Estimates for ideal, clean interfaces

Calculations on a film of orthorhombic Cr3C2(001) on tetragonal ThOSe(001) with ML-r2SCAN+rVV10 (remark: this method failed a lab check: work of separation) yield a work of separation W_sep of 1.71 J m⁻².
Calculations on P42/mnm TaO2(100) on Pmmn Cu3Sn(100) with ML-r2SCAN+rVV10 yield a work of separation W_sep of 0.81 J m⁻².
Calculations on a film of orthorhombic NiGe(011) on hexagonal MoC(10-10) with ML-r2SCAN+rVV10 yield a work of separation W_sep of 2.69 J m⁻².
With ML-r2SCAN+rVV10, we obtain for the CuZn(110)–MnP-type PtSi(111) interface (remark: this method has passed no lab check, and failed one on pairs that react) a work of separation W_sep of 2.47 J m⁻².
Calculations on a film of rock-salt PaAs(100) on hexagonal Hf2S(0001) with ML-r2SCAN+rVV10 yield a work of separation W_sep of 2.88 J m⁻².
With ML-r2SCAN+rVV10, we obtain for a film of tetragonal TiAl3(001) on rhombohedral BaSnF6(10-10) (remark: this method failed a lab check: work of separation) a work of separation W_sep of 1.19 J m⁻².
Calculations on Pm-3m Ni3Ge(110) on F-43m GaAs(110) with ML-r2SCAN+rVV10 (remark: this method failed a lab check: work of separation) yield a work of separation W_sep of 2.79 J m⁻².
With ML-r2SCAN+rVV10, we obtain for a film of cubic CoAl2O4(111) on orthorhombic LaGaO3(110) a work of separation W_sep of 2.8 J m⁻².
Calculations on a film of 413 MAX phase AlTi4N3(0001) on palmierite-type Ba3V2O8(0001) with ML-r2SCAN+rVV10 (remark: this method failed a lab check: work of separation) yield a work of separation W_sep of 0.63 J m⁻².
Calculations on a film of D03 Fe3Si(100) on C15 ZrW2(100) with ML-r2SCAN+rVV10 yield a work of separation W_sep of 5.45 J m⁻².
With ML-r2SCAN+rVV10, we obtain for the NiAl(110)–fluorite-type SrF2(111) interface (remark: this method failed a lab check: a work of adhesion's change between two substrates) a work of separation W_sep of 0.52 J m⁻².
Calculations on Fm-3m La(100) on P63/mmc Hf(10-10) with ML-r2SCAN+rVV10 yield a work of separation W_sep of 2.61 J m⁻².
Calculations on a film of rhombohedral LiTaO3(11-20) on tetragonal FeF2(001) with ML-r2SCAN+rVV10 yield a work of separation W_sep of 1.54 J m⁻².
Calculations on a film of orthorhombic BaAg2(112) on α2-Ti3Al(10-10) with ML-r2SCAN+rVV10 yield a work of separation W_sep of 2.04 J m⁻².
With ML-r2SCAN+rVV10, we obtain for a film of fcc Au(110) on cubic MgTe2(100) (remark: this method failed a lab check: work of separation) a work of separation W_sep of 1.04 J m⁻².
With ML-r2SCAN+rVV10, we obtain for Pb(001) on Ta-ended TaN(10−11) (tungsten carbide structure) (remark: this method has passed no lab check, and failed one on pairs that react) a work of separation W_sep of 2.23 J m⁻².
With ML-r2SCAN+rVV10, we obtain for Fm-3m Pb(100) on P42/mnm SnO2(100) (remark: this method failed a lab check: work of separation) a work of separation W_sep of 0.62 J m⁻².
Calculations on Fm-3m TaC(100) on Fm-3m BaF2(111) with ML-r2SCAN+rVV10 (remark: this method failed a lab check: work of separation) yield a work of separation W_sep of 0.77 J m⁻².
With ML-r2SCAN+rVV10, we obtain for a film of hexagonal LiPd(0001) on rhombohedral MgB9N(0001) (remark: this method failed a lab check: work of separation) a work of separation W_sep of 3.02 J m⁻².
Calculations on Im-3m Fe(100) on I4/mcm CuAl2(101) with ML-r2SCAN+rVV10 yield a work of separation W_sep of 3.67 J m⁻².
With ML-r2SCAN+rVV10, we obtain for a film of delafossite PtCoO2(0001) on rhombohedral KPrS2(0001) (remark: this method failed a lab check: work of separation) a work of separation W_sep of 1.22 J m⁻².
Calculations on the AgMg(110)–antifluorite-type Li2O(110) interface with ML-r2SCAN+rVV10 (remark: this method failed a lab check: a work of adhesion's change between two substrates) yield a work of separation W_sep of 1.15 J m⁻².
With ML-r2SCAN+rVV10, we obtain for Pmmn RuB2(001) on P21/m HfTe3(001) a work of separation W_sep of 1.53 J m⁻².
With ML-r2SCAN+rVV10, we obtain for a film of α-CdP2(110) on cubic ZnS(110) a work of separation W_sep of 0.55 J m⁻².
Calculations on a film of cubic CoSi(110) on monoclinic Pt6Si5(001) with ML-r2SCAN+rVV10 yield a work of separation W_sep of 3.12 J m⁻².
With ML-r2SCAN+rVV10, we obtain for a film of pyrite-type RuTe2(100) on tetragonal HgCdTe2(112) [zincblende (110)] a work of separation W_sep of 0.69 J m⁻².
With ML-r2SCAN+rVV10, we obtain for a film of orthorhombic Rb2Se3(110) on tetragonal TlInSe2(100) a work of separation W_sep of 0.37 J m⁻².
Calculations on Im-3m Mo(110) on Pnna BiNbO4(010) with ML-r2SCAN+rVV10 (remark: this method failed a lab check: work of separation) yield a work of separation W_sep of 1.51 J m⁻².
Calculations on Cd(0001) on Pd2Si(10−11) (Fe2P structure) with ML-r2SCAN+rVV10 (remark: this method has passed no lab check, and failed one on pairs that react) yield a work of separation W_sep of 1.95 J m⁻².
Calculations on the W(110)–SiO2(001) (α-cristobalite type) interface with ML-r2SCAN+rVV10 (remark: this method failed a lab check: a work of adhesion's change between two substrates) yield a work of separation W_sep of 2.24 J m⁻².
Calculations on a film of rhombohedral LiPb(10-11) on hexagonal NiSb(0001) with ML-r2SCAN+rVV10 yield a work of separation W_sep of 2.27 J m⁻².
Calculations on a film of rhombohedral CuGaO2(01-12) on cubic KMnF3(100) with ML-r2SCAN+rVV10 yield a work of separation W_sep of 1.23 J m⁻².